Estimates, from a fitted model

compound | ML-estimated bandgap [electron-volts]
Sr2Ni0.1Zn0.9TeO6 | 4.09
Cu0.17In0.83Cr2Se4 | 0.97
HoSm2Rb3S6 | 3.58
C6.4Bi9.6H8Cl2N2O2 | 1.49
ZnAu2O6 (space group P42/mnm) | 2.16
Rh0.75Y0.25OF | 2.07
Mn7MgTe8 | 1.70
Bi0.46Sb1.54Se2.96S0.04 | 0.97
Cs1.8Rb0.2MnBi2Se5 | 0.89
BaErAg0.67Tl0.33S3 | 2.25
Ge0.07Pb0.9Se0.93S0.1 | 0.31
CdGe0.99Si0.01As2 | 0.60
Y7Mg3PSe16 | 2.03
MoSnFe2Na2S8 | 1.16
ReS2Cl11.33Br0.67 | 1.95
GaSb0.3P0.7 | 1.71
Mo3FeNb2Cs2O16 | 1.88
Cs4Hg0.99Cd0.01Se4HO0.5 | 1.79
Tl4SrSi2S6 (space group C2) | 2.42
NiF0.8Cl1.2 | 3.93
Al0.82Y0.18N | 4.58
NdAl0.02Ga0.98O3 | 4.77
Rb3Ga3Sn6.72Ge0.28S20 | 2.68
Mo0.94Fe0.06S2 | 1.72
FeAs0.2P0.8Se3 | 1.13
KLaTeS0.5Se0.5 | 2.65
Rb2K4TeO6 | 3.13
InZn2NaSe4 | 2.35
Rb2SnBr5.45I0.55 | 2.26
TiTa2Cs3O11 | 3.51
Co0.9Pd0.1Cl2 | 3.23
Mg3K5H4N5 | 2.94